Estimated by a model fitted to DFT

{"formula": "cubic V3Sb(110)/cubic CsPbCl3(110) interface", "xc": "surrogate r²SCAN+rVV10", "remark": "this method failed a lab check: work of separation", "work of separation per unit area [J/m2]": 1.67}
{"formula": "P-6m2 LiPd(10-10) on Fm-3m Co(100)", "xc": "surrogate r²SCAN+rVV10", "work of separation per unit area [J/m2]": 3.14}
{"formula": "cubic Si(100)/orthorhombic InGaN2(010) [wurtzite (10-10)] interface", "xc": "surrogate r²SCAN+rVV10", "work of separation per unit area [J/m2]": 2.15}
{"formula": "cubic LuS(100)/monoclinic NbAs2(20-1) interface", "xc": "surrogate r²SCAN+rVV10", "work of separation per unit area [J/m2]": 2.05}